Estimated by a model fitted to DFT

1. diamond-cubic Si, interstitial Cr diffusion, singly positive: ML-predicted r2SCAN migration barrier 0.76 eV
2. rutile SnO2, interstitial K diffusion, singly positive: surrogate r2SCAN migration barrier 0.29 eV
3. WC-type TaN, N-vacancy-assisted migration of N-site Ba: ML-r2SCAN migration barrier 4.45 eV
4. 3C-SiC, Si-vacancy-assisted migration of Si-site Cu, singly positive: ML-estimated r2SCAN migration barrier 4.38 eV
5. rhombohedral YOF, interstitial P diffusion, singly positive: ML-predicted r2SCAN migration barrier 1.24 eV
6. C54 TiSi2, Si-vacancy-assisted migration of Si-site Mo: ML-estimated r2SCAN migration barrier 1.7 eV
7. orthorhombic YF3, interstitial Cu diffusion, singly positive: ML-predicted HSE06 migration barrier 1 eV
8. rock-salt TiN, N-vacancy-assisted migration of N-site Co: estimated r2SCAN migration barrier 3.54 eV
9. ZrSiO4 (space group I41/amd), Pt migration by the interstitial mechanism, zircon-type, charge 0: ML-predicted r2SCAN migration barrier 0.6 eV
10. wurtzite AlN, interstitial S diffusion, doubly positive: ML-estimated r2SCAN migration barrier 1.69 eV
11. C (space group Fd-3m), Hf migration by the vacancy mechanism, diamond-cubic, on C's site, paired with a vacancy of C, charge -2: surrogate r2SCAN migration barrier 8.35 eV
12. zinc-blende InP, In-vacancy-assisted migration of In-site Nb, singly negative: estimated r2SCAN migration barrier 1.76 eV
13. hexagonal BN, interstitial Ru diffusion, net charge 0: ML-predicted r2SCAN migration barrier 0.31 eV
14. AlAs (space group F-43m), F migration by the vacancy mechanism, zinc-blende, on As's site, paired with a vacancy of As, charge -1: ML-estimated r2SCAN migration barrier 2.57 eV
15. zinc-blende GaSb, Ga-vacancy-assisted migration of Ga-site Ge, net charge 0: ML-predicted r2SCAN migration barrier 1.58 eV
16. zircon-type HfSiO4, interstitial Ru diffusion, net charge +4: estimated r2SCAN migration barrier 1.53 eV
17. wurtzite GaN, interstitial Fe diffusion, net charge 0: ML-predicted r2SCAN migration barrier 0.96 eV
18. ZnSe (space group F-43m), Ge migration by the interstitial mechanism, zinc-blende, charge 0: surrogate r2SCAN migration barrier 0.6 eV
19. corundum Al2O3, interstitial P diffusion, singly positive: ML-estimated HSE06 migration barrier 1.88 eV
20. rhombohedral TaLiO3, interstitial Au diffusion, singly negative: ML-predicted r2SCAN migration barrier 1.09 eV
21. BeO (space group P63mc), Cu migration by the interstitial mechanism, wurtzite, charge -1: ML-predicted r2SCAN migration barrier 0.72 eV
22. MgO (space group Fm-3m), Cr migration by the interstitial mechanism, rock-salt, charge 0: estimated HSE06 migration barrier 0.42 eV
23. zinc-blende ZnTe, interstitial Se diffusion, singly positive: estimated r2SCAN migration barrier 0.66 eV
24. monoclinic ZrO2, interstitial Fe diffusion, singly positive: ML-predicted r2SCAN migration barrier 2.72 eV